orthorhombic LaAl7CoN7O32 (Cccm) / ML-r²SCAN+rVV10 / mh: 8.9 m_0
monoclinic K2LaYTe4 (P2/m) / ML-r²SCAN+rVV10 / mh: 0.68 m_0
triclinic Mn4GaO7 (P-1) / ML-r²SCAN+U / mh: 3.5 m_0
CaNb2N4 (Pm) / ML-r²SCAN / mh: 1.03 m_0
triclinic H25C31S4ClO7 (P-1) / ML-r²SCAN+rVV10 / mh: 11.2 m_0
KMn2Tl2PtF12 (P3m1) / ML-r²SCAN+U+rVV10 / mh: 8.8 m_0
hexagonal Mg3SiO5 (P63mc) / ML-r²SCAN / mh: 2.73 m_0
triclinic C30H32N2 (P-1) / ML-r²SCAN+rVV10 / mh: 6.9 m_0
SiGe3C4 (P63) / an ML model of a calculation of effective masses (r²SCAN on HSE06's structure, without spin-orbit coupling) / direction-averaged hole mass: 0.83 m_0
Ba10Ca3Sb3P2I11 (Pmn21) / ML-r²SCAN+rVV10 / mh: 1.48 m_0
SnMo2O8 (Cmc21) / ML-r²SCAN+rVV10 / mh: 4.0 m_0
tetragonal Na2NiPS4 (I-4) / ML-r²SCAN / mh: 5.6 m_0